| compound | functional | remark | volumetric mass density [g/cm3] |
|---|---|---|---|
| melt-quenched amorphous In–Sb–Se (35 at.% In, 31 at.% Sb and 34 at.% Se) | ML-r2SCAN+rVV10 | a learned potential made the glass | 5.95 |
| melt-quenched amorphous PbTeBaOx (Pb:Te:Ba = 53:33:14) | ML-r2SCAN+rVV10 | a learned potential made the glass | 6.93 |